At the ML-r2SCAN level, amorphous Zr0.46Si0.35Ca0.19O0.74N0.71 (remark: a learned potential made the glass) shows a static relative permittivity ε_r of 18.
According to ML-r2SCAN, amorphous La2O3-B2O3 (molar ratio 66:34) (remark: a learned potential made the glass) has a static relative permittivity ε_r of 19.
At the ML-r2SCAN level, amorphous HfO2-BaO (molar ratio 84:16) (remark: a learned potential made the glass) shows a static relative permittivity ε_r of 17.
According to ML-r2SCAN, amorphous Se63Fe19As18 (remark: a learned potential made the glass) has a static relative permittivity ε_r of 12.
According to ML-r2SCAN, amorphous Y2O3-WO3 (molar ratio 69.5:30.5) (remark: a learned potential made the glass) has a static relative permittivity ε_r of 18.
According to ML-r2SCAN, amorphous GeO2–TiO2–Ta2O5 (48.4 mol% GeO2, 46.3 mol% TiO2, 5.3 mol% Ta2O5) (remark: a learned potential made the glass) has a static relative permittivity ε_r of 13.
According to ML-r2SCAN, amorphous Se71Si19Sb10 (remark: a learned potential made the glass) has a static relative permittivity ε_r of 9.
According to ML-r2SCAN, amorphous Sn53Zn19Ga16Al12 oxide (remark: a learned potential made the glass) has a static relative permittivity ε_r of 14.